# Surrogate-model predictions for materials that may not exist

CdGa18P18S (space group P1), (100) surface
functional: ML-r2SCAN+rVV10
surface energy: 0.96 J/m²

germanium-arsenic-antimony glass (58 at.% Ge, 22 at.% As and 20 at.% Sb)
functional: ML-r2SCAN with HSE06's shift
remark: a learned potential made the glass; this method failed a lab check
predicted Tauc gap: 0.33 eV

(0001)-oriented AgSbTe3 surface (space group P63/mmc, no. 194)
functional: ML-r2SCAN+rVV10
surface energy: 0.26 J/m²

KH2BN2 (space group I4/mmm, no. 139)
functional: ML-HSE06
electronic permittivity: 2.72

chalcopyrite CuInTe2(001) grown on hexagonal WSe2(0001)
functional: ML-r2SCAN+rVV10 with HSE06 band edges
valence offset (film less substrate): -0.26 eV

Ga2Hg3Te2S4 (space group Cm, no. 8)
functional: ML-r2SCAN+rVV10
shear modulus: 16.3 GPa

BaSn0.5Ti0.5O3/AgNbO3 on KTaO3(001)
functional: an ML model of a dielectric-dependent hybrid with spin–orbit coupling
remark: this method failed a lab check
hole barrier from the first layer into the second: -1.00 eV

NiLaPt2Zn2 (space group P-3m1)
functional: ML-r2SCAN
bulk modulus: 128 GPa

Si-Ta-Al-O glass (cation ratio Si:Ta:Al = 51:41:8)
functional: ML-HSE06
remark: a learned potential made the glass
predicted gap with tail states: 5.00 eV

Li4SbAs3S4O24 (space group Pn-3m, no. 224)
functional: ML-r2SCAN+rVV10
energy of formation: -1.57 eV per atom

Ti5Hf7Sb3 (space group R3m, no. 160)
functional: ML-r2SCAN
bulk modulus: 114 GPa

Mg5Se4S (space group Immm), Cr on Mg's site
functional: ML-HSE06
remark: further charges may be stable
transition level above valence band (0/-1): 2.27 eV

amorphous SiO2–HfO2 dielectric stack incorporating a layer of Ag–Ti–O with cation fractions of 75% Ag and 25% Ti
functional: ML-r2SCAN
remark: a learned potential made the glass; this method failed a lab check; the HfO2 is largely crystalline
threshold shift: -0.859 V

TiTaAlN (space group P-6m2, no. 187)
functional: ML-r2SCAN
shear modulus: 122 GPa

Cs2AcBiTe4 (space group P2/m, no. 10)
functional: ML-r2SCAN+rVV10
predicted band gap: 1.75 eV

GaInP2 (space group R3m), interstitial P
functional: ML-HSE06
remark: further charges may be stable
transition level above valence band (0/-1): 1.07 eV

Zn3SeS2 (space group Cc, no. 9), substitutional gallium on the zinc site (GaZn), under the most favorable growth conditions for the defect
functional: ML-r2SCAN with HSE06 band edges
remark: further charges may be stable
formation energy with Fermi level in mid gap: -0.06 eV

Ag2ZnSnTeS3 (space group Cm, no. 8), 300 K
functional: ML-r2SCAN+rVV10
isotopically pure lattice thermal conductivity: 0.85 W/(m K)

Hf8Sc4Si15Pt3 (space group P4/mmm)
functional: ML-r2SCAN
energy of formation: -0.81 eV per atom

interface of KTa0.5Nb0.5O3 with NaSbO3 grown on SrHf0.25Ti0.75O3(001)
functional: an ML model of a dielectric-dependent hybrid with spin–orbit coupling
remark: this method failed a lab check
hole barrier from the first layer into the second: 0.54 eV

Hg0.25Mg0.75S/AlAs0.3125P0.6875 on Si(001)
functional: ML-HSE06 with spin–orbit coupling
remark: this method failed a lab check
electron barrier from the first layer into the second: 0.21 eV

amorphous S89Al11 oxynitride with 19% N
functional: an ML model of a learned potential
density: 2.98 g/cm³

cadmium silicon arsenide (space group I-42d, no. 122), substitutional phosphorus on the silicon site (PSi), under the most favorable growth conditions for the defect
functional: ML-r2SCAN with HSE06 band edges
remark: further charges may be stable
formation energy with Fermi level in mid gap: 0.95 eV

Zr6AlAs2 (space group P-62m, no. 189)
functional: ML-r2SCAN
energy of formation: -0.83 eV per atom